Machine-learning estimates, not calculations

## beta-Si3N4 (space group P63/m), C on Si's site next to Re on Si's site
ML-estimated HSE results
remark: shallow levels aren't counted
transition level above valence band (-3/-4): 5.61 eV

## monoclinic O2Zr (space group P21/c, No. 14), Ta_Zr-W_Zr
estimated HSE results
binding energy (positive if they attract) (Ta_Zr(0) + W_Zr(-1) → Ta_Zr–W_Zr(-1)): 0.15 eV

## wurtzite GaN (space group P63mc, No. 186), Fe-for-Ga substitution adjacent to interstitial vanadium
estimated HSE results
remark: shallow levels aren't counted
transition level above valence band (+3/+2): 0.39 eV

## 4H-CSi (space group P63mc, No. 186), C-vacancy-assisted migration of C-site Ca, charge state +2
ML-predicted HSE results
migration barrier: 4.2 eV

## quartz (O2Si) (space group P3221, No. 154), Hf_Si-S_O
ML-estimated HSE results
remark: shallow levels aren't counted
transition level below conduction band (+3/+2): 7.31 eV

## zircon-type HfO4Si (space group I41/amd, No. 141), O-vacancy-assisted migration of O-site Te, charge state +2
estimated r²SCAN results
migration barrier: 3.43 eV

## cubic C (space group Fd-3m, No. 227), In_C-V_C
ML-estimated HSE results
binding energy (positive if they attract) (In_C(0) + v_C(0) → In_C–v_C(0)): 9.72 eV

## zincblende TeZn (space group F-43m, No. 216), Te-vacancy-assisted migration of Te-site O, charge state 0
ML-estimated r²SCAN results
migration barrier: 2.08 eV

## monoclinic HfO2 (space group P21/c, No. 14), La_Hf-Na_Hf
ML-predicted HSE results
binding energy (positive if they attract) (La_Hf(0) + Na_Hf(0) → La_Hf–Na_Hf(0)): 0.99 eV

## c-BN, Sn_B-Sr_B
estimated HSE results
remark: shallow levels aren't counted
transition level above valence band (+2/+1): 0.63 eV

## diamond cubic Si (space group Fd-3m, No. 227), Co_i-Co_i
estimated HSE results
binding energy (positive if they attract) (Co_i(0) + Co_i(+1) → Co_i–Co_i(+1)): 0.2 eV

## bixbyite In2O3 (space group Ia-3), C on In's site next to a vacancy of O
estimated HSE results
remark: shallow levels aren't counted
transition level below conduction band (+3/+1): 0.23 eV

## zincblende SZn (space group F-43m, No. 216), S-vacancy-assisted migration of S-site F, charge state +3
ML-HSE results
migration barrier: 1.6 eV

## zincblende GaP (space group F-43m, No. 216), In_Ga-Zr_Ga
surrogate HSE results
remark: shallow levels aren't counted
transition level above valence band (+1/0): 1.82 eV

## 2H-Se2W (space group P63/mmc, No. 194), Hf_W-N_Se
ML-predicted HSE results
binding energy (positive if they attract) (Fermi level at the valence band's top): 0.47 eV

## InGaZnO4 (space group P2/m), Al on In's site next to B on Zn's site, an ordered alloy
estimated HSE results
binding energy (positive if they attract) (between neutral defects): 0.04 eV

## zinc-blende GaAs (space group F-43m), In on Ga's site next to La on Ga's site
ML-estimated HSE results
binding energy (positive if they attract) (between neutral defects): -0.03 eV

## beta-Ga2O3, I_O-N_i
ML-estimated HSE results
binding energy (positive if they attract) (I_O(+1) + N_i(0) → I_O–N_i(+1)): -0.28 eV

## GeO2 (space group P3121), C migration by the interstitial mechanism, α-quartz, charge -2
ML-estimated r²SCAN results
migration barrier: 2 eV

## rhombohedral perovskite AlLaO3, Sn_La-Cl_i
surrogate HSE results
remark: shallow levels aren't counted
transition level above valence band (0/-2): 4.05 eV

## theta-Al2O3, La_Al-Cl_i
estimated HSE results
binding energy (positive if they attract) (between neutral defects): 0.55 eV

## hexagonal La2O3 (space group P-3m1), Fe on La's site next to Mg on La's site
ML-HSE results
binding energy (positive if they attract) (Fe_La(+1) + Mg_La(0) → Fe_La–Mg_La(+1)): 0.46 eV

## monoclinic ordered Hf0.5Zr0.5O2 (space group Pc, No. 7), Be_Hf-Te_O, an ordered alloy
estimated HSE results
remark: shallow levels aren't counted
transition level above valence band (+2/0): 2.02 eV

## zincblende InP (space group F-43m, No. 216), S_P-O_i
ML-estimated HSE results
binding energy (positive if they attract) (S_P(+1) + O_i(0) → S_P–O_i(+1)): 0.14 eV

## zincblende Si0.5Ge0.5, Sn_Ge-V_Si, an ordered alloy
surrogate HSE results
binding energy (positive if they attract) (Sn_Ge(0) + v_Si(-2) → Sn_Ge–v_Si(-2)): 0.75 eV

## rocksalt CTi (space group Fm-3m, No. 225), Ti-vacancy-assisted migration of Ti-site Ca
ML-estimated r²SCAN results
migration barrier: 4.71 eV

## ceria (CeO2) (space group Fm-3m), defect pair of Cu on the Ce site and Fe on the Ce site
surrogate HSE results
binding energy (positive if they attract) (Cu_Ce(-1) + Fe_Ce(0) → Cu_Ce–Fe_Ce(-1)): 0.7 eV

## cubic CaF2, In_Ca-Co_i
ML-predicted HSE results
binding energy (positive if they attract) (Fermi level at the conduction band's bottom): 0.34 eV

## wurtzite BeO (space group P63mc, No. 186), Ca_Be-Li_i
ML-HSE results
binding energy (positive if they attract) (Fermi level at the valence band's top): -0.27 eV

## zincblende GaSb (space group F-43m, No. 216), Ga-vacancy-assisted migration of Ga-site Cd, charge state +2
ML-HSE results
migration barrier: 1.66 eV

## cubic O3Y2 (space group Ia-3, No. 206), Ca_Y-Sn_Y
estimated HSE results
remark: shallow levels aren't counted
transition level above valence band (+1/0): 0.56 eV

## rocksalt CTa (space group Fm-3m, No. 225), C-vacancy-assisted migration of C-site I
surrogate r²SCAN results
migration barrier: 3.9 eV